These calculated values have been blurred a little, so none is exact

The Ba–Y complex (Ba_{Hf}–Y_{Hf}) in monoclinic HfO₂ was studied in approximate hybrid DFT (HSE06), where its pairing energy (energy released on pairing) for n-type limit, EF = Ec equals -0.44 eV.
Within approximate hybrid DFT (HSE06), the As–Li complex (As_{N}–Li_{Ga}) in hexagonal GaN (remark: As_N–Li_Ga can rearrange into a lower defect) is found to have a pairing energy (energy released on pairing) for neutral pair from neutral constituents of 2.09 eV.
A vacancy of O next to interstitial H in rhombohedral LaAlO3 (R-3c) was studied in approximate hybrid DFT (HSE06) (remark: the atom fills the vacancy), where its pairing energy (energy released on pairing) for EF = Ev + Eg/2 equals 1.74 eV.
Within approximate hybrid DFT (HSE06), the Al–S complex (Al_{Ga}–S_{O}) in β-Ga₂O₃ is found to have a pairing energy (energy released on pairing) for neutral pair from neutral constituents of -0.5 eV.
Within approximate hybrid DFT (HSE06), Au on Si's site next to interstitial Mn in diamond cubic Si (Fd-3m) is found to have a pairing energy (energy released on pairing) for Au_{Si}[−] + Mnᵢ[+] ⇌ (Au_{Si}–Mnᵢ)[0] of 1.7 eV.
The Ga–O complex (Ga_{Si}–Oᵢ) in 4H-CSi was studied in approximate hybrid DFT (HSE06), where its pairing energy (energy released on pairing) for Ga_{Si}[−] + Oᵢ[0] ⇌ (Ga_{Si}–Oᵢ)[−] equals -0.11 eV.
Within approximate hybrid DFT (HSE06), the Mg–vacancy complex (Mg_{Al}–V_{O}) in alpha-Al₂O₃ is found to have a pairing energy (energy released on pairing) for neutral pair from neutral constituents of 4.45 eV.
Al on Si's site next to F on O's site in ZrSiO4 (I41/amd) was studied in approximate hybrid DFT (HSE06), where its pairing energy (energy released on pairing) for p-type limit, EF = Ev equals 0.36 eV.